amorphous Ge37Sb18Y9Se36 / an ML model of a learned potential / mass per unit volume 5.05 g cm⁻³
glassy Se-As-Si-Ga (25 at.% As, 11 at.% Si and 7 at.% Ga, balance Se) / an ML model of a learned potential / mass per unit volume 3.94 g cm⁻³
glassy Te-Ge-Si (27 at.% Ge and 6 at.% Si, balance Te) / an ML model of a learned potential / mass per unit volume 5.11 g cm⁻³
glassy SiAlON (20.9 at.% Si, 19.3 at.% Al, 38.3 at.% O and 21.6 at.% N) / an ML model of a learned potential / mass per unit volume 2.80 g cm⁻³
amorphous Sb76Y19La5 oxynitride with 21% N / an ML model of a learned potential / mass per unit volume 5.19 g cm⁻³
amorphous Sb16Ge6Te78 / an ML model of a learned potential / mass per unit volume 5.90 g cm⁻³
glassy SiYAlON (24.2 at.% Si, 11.7 at.% Y, 3.1 at.% Al, 42.1 at.% O and 18.9 at.% N) / an ML model of a learned potential / mass per unit volume 3.53 g cm⁻³
glassy silicon lanthanum aluminum oxide (La/(Si+La+Al) = 0.21, Al/(Si+La+Al) = 0.06) / an ML model of a learned potential / mass per unit volume 3.13 g cm⁻³
amorphous Ga11Si19Se70 / an ML model of a learned potential / mass per unit volume 3.60 g cm⁻³
glassy MgAlSrON (33 at.% Mg, 10 at.% Al, 7 at.% Sr, 40 at.% O and 10 at.% N) / an ML model of a learned potential / mass per unit volume 3.22 g cm⁻³
glassy silicon magnesium oxide (Mg/(Si+Mg) = 0.26) / an ML model of a learned potential / mass per unit volume 2.35 g cm⁻³
glassy Ge-Se-Sb-Te (36 at.% Se, 7 at.% Sb and 6 at.% Te, balance Ge) / an ML model of a learned potential / mass per unit volume 4.87 g cm⁻³